formula; symmetry; method; modulus of rigidity [GPa]
V4GaC2As; Pma2, #28; ML-r²SCAN; 117
V6MoSe14; P63/m, #176; ML-r2SCAN+D4; 25.4